Compound	Symmetry	Theory	Remark	Result
KLaGeSe4	P2_1	ML-r2SCAN and r2SCAN+rVV10	-	electronic permittivity 5.4
Ba2InPb	Amm2	ML-r2SCAN	without LO-TO splitting	top optical phonon 131 cm⁻¹
LiAtO3	P6_3	ML-r2SCAN	-	hole mass 2.3 m_e
Sc9Mn3Ag6Ge7Mo3	Cmmm	ML-r2SCAN	-	bulk modulus 103 GPa